compound, functional, shortest distance across [Å]
V2O5(001) [P21/m] on a BiVO4(010) [C2/c] substrate, ML-r2SCAN+rVV10, 2.60
LaSeF(10-10) [P63/mmc] on a BiVO4(11-1) [C2/c] substrate, ML-r2SCAN+rVV10, 2.29
K2O(111) [Fm-3m] on a GeTe(11-20) [R3m] substrate, ML-r2SCAN+rVV10, 3.37
Pm-3m HfIr3(100) on Imma MgB7(010), ML-r2SCAN+rVV10, 2.13
Ag2BaGeS4(001) [I-42m] on an InSe(0001) [P-6m2] substrate, ML-r2SCAN+rVV10, 3.32
Dy2O3(110) [Ia-3] on a PtO2(110) [Pnnm] substrate, ML-r2SCAN+rVV10, 1.98
MgO(100) [Fm-3m] on a SnO2(100) [P42/mnm] substrate, ML-r2SCAN+rVV10, 2.02
P-3m1 Ag2F(10-10) on I4/mmm Sr4P2O(001), ML-r2SCAN+rVV10, 2.25
"NbSe2(0001) [P63/mmc] on a RuB2(100) [Pmmn] substrate, lattice match 4", ML-r2SCAN+rVV10, 2.12
P-3m1 HfS2(0001) on R-3c Al2O3(01-12), ML-r2SCAN+rVV10, 2.86
LuNbO4(110) [C2/c] on an AlGa3N4(010) [Cm] [wurtzite (11-20)] substrate, ML-r2SCAN+rVV10, 1.83
SnF4(001) [I4/mmm] on a GeO2(10-11) [P3121] substrate, ML-r2SCAN+rVV10, 1.84